Output of a DFT surrogate (not calculations):

When the Sr0.5Ca0.5Zr0.75Ti0.25O3–Ba0.5Pb0.5TiO3 heterointerface, coherently strained to (001)-oriented Sr0.5Ca0.5Zr0.75Ti0.25O3 is calculated with an ML model of a dielectric-dependent hybrid with spin–orbit coupling (remark: this method failed a lab check), the conduction band offset Ec(second layer) − Ec(first layer) is -1.02 eV.

When a K2MgH4 (001) [I4/mmm]/Ca3V2O8 (01-12) [R-3m] heterostructure is calculated with ML-r2SCAN+rVV10 with HSE06 band edges, the valence band offset Ev(film) − Ev(substrate) is 2.65 eV.

We ran ML-r²SCAN on an isolated Pd solute atom in Cu and found that its solution energy relative to the elemental solute is -0.33 eV.

We ran ML-r²SCAN on Cu1 Mn4 Ti5 in P4/mmm and found that its bare plasma frequency ωpl is 3.79 eV.